Machine-learning estimates, not calculations

| Compound | Functional | Remark | W_sep [J/m2] |
|---|---|---|---|
| PdCoO2(01-12)/LuIr2(111) | ML-predicted r²SCAN+rVV10 | - | 3.2 |
| TaO2(100)/Ti5Al2C3(0001) | ML-predicted r²SCAN+rVV10 | - | 3.2 |
| PdAs2(110)/Pt6Si5(001) | ML-predicted r²SCAN+rVV10 | - | 2.2 |
| Cu3Al(001)/CuTe(001) | ML-predicted r²SCAN+rVV10 | - | 0.8 |
| Pm-3m CoAl(110) on P4mm BaTiO3(100) | ML-predicted r²SCAN+rVV10 | this method failed a lab check: work of separation | 2 |
| InGaAs2(100) [zincblende (110)]/LaYO3(001) | ML-predicted r²SCAN+rVV10 | - | 1.5 |
| cubic C(111)/ScVO4(101) | ML-predicted r²SCAN+rVV10 | - | 1.7 |
| hexagonal YSi2(10-11)/NbO(100) | ML-predicted r²SCAN+rVV10 | - | 2.6 |
| MgS(100)/monoclinic ZrO2(110) | ML-predicted r²SCAN+rVV10 | - | 1.4 |
| Ag(111) on ZrSi(210) (FeB structure) | ML-predicted r²SCAN+rVV10 | this method has passed no lab check, and failed one on pairs that react | 2.1 |
| Cmcm ZrSi2(010) on I41/a AgTcO4(001) | ML-predicted r²SCAN+rVV10 | this method failed a lab check: work of separation | 2.9 |
| Fddd TiSi2(111) on P63/mmc Na3As(10-10) | ML-predicted r²SCAN+rVV10 | this method failed a lab check: work of separation | 0.9 |
| SrO2(001)/HfO2(001) (Pbca) | ML-predicted r²SCAN+rVV10 | - | 1.4 |
| Ir2P(111)/Ba3Nb2O8(0001) | ML-predicted r²SCAN+rVV10 | this method failed a lab check: work of separation | 0.4 |
| CuS(0001)/Nb5N6(0001) | ML-predicted r²SCAN+rVV10 | - | 2.7 |
| P6/mmm BaAg5(10-10) on Pbcn Mo2C(101) | ML-predicted r²SCAN+rVV10 | - | 2.5 |
| Ni(111)/SrN6(011) | ML-predicted r²SCAN+rVV10 | this method failed a lab check: work of separation | 0.7 |
| I4/mcm Hf2Si(101) on Pm-3m LiTl(100) | ML-predicted r²SCAN+rVV10 | - | 2.1 |
| Ta2GaC(0001)/Pt2Te3(0001) | ML-predicted r²SCAN+rVV10 | - | 2.1 |
| P-4m2 Ga2AsP(100) [zincblende (110)] on P21/m TiS3(001) | ML-predicted r²SCAN+rVV10 | - | 0.2 |
| Ti2O(01-11)/TmAu(100) | ML-predicted r²SCAN+rVV10 | - | 2.8 |
| Im-3m Li(100) on I41/a CaWO4(001) | ML-predicted r²SCAN+rVV10 | this method failed a lab check: work of separation | 0.9 |
| Bi2MoO6(120)/TlBr(110) | ML-predicted r²SCAN+rVV10 | - | 0.4 |
| Y5Ge3(10-10)/Pb(111) | ML-predicted r²SCAN+rVV10 | - | 1.9 |